Estimates for ideal, clean interfaces

Compound, Method, Remark, Work per unit area to separate the interface into two free surfaces [J m⁻²]
Fm-3m TiN(100) on P4mm PbTiO3(210), ML-estimated r²SCAN+rVV10, this method failed a lab check: work of separation, 1.99
fcc Co(110)/IrGe4(0001) interface, ML-estimated r²SCAN+rVV10, -, 3.47
Pm-3m CuAu3(111) on Pnma ScAlO3(110), ML-estimated r²SCAN+rVV10, this method failed a lab check: work of separation, 0.89
P4/nmm NdOBr(001) on P4/nmm BiOCl(001), ML-estimated r²SCAN+rVV10, -, 0.46
Nb3Si2(100)/Ir(110) interface, ML-estimated r²SCAN+rVV10, -, 5.76
WSi2(101)/Cu(110) interface, ML-estimated r²SCAN+rVV10, -, 3.22
Pm-3m NiAl(110) on P-3m1 Ag2BaS2(10-11), ML-estimated r²SCAN+rVV10, this method failed a lab check: work of separation, 1.02
Ti3B4(001)/Ta3Al2C(100) interface, ML-estimated r²SCAN+rVV10, -, 4.51
R-3m Bi3Se4(0001) on Fm-3m Pt(100), ML-estimated r²SCAN+rVV10, -, 2.29
Sn(110)/cubic GeTe(100) interface, ML-estimated r²SCAN+rVV10, this method failed a lab check: work of separation, 0.73
NbSb2(20-1)/CoSi(110) interface, ML-estimated r²SCAN+rVV10, -, 1.67
Fm-3m Co(100) on P6/mmm SrPd5(0001), ML-estimated r²SCAN+rVV10, -, 3.51